Machine-learning estimates for known or invented materials (not simulated directly):

P21/m Nb2Se3(10-1) on Pm-3m CsPbBr3(100)
functional: ML-r2SCAN+rVV10
shortest distance across: 3.03 Å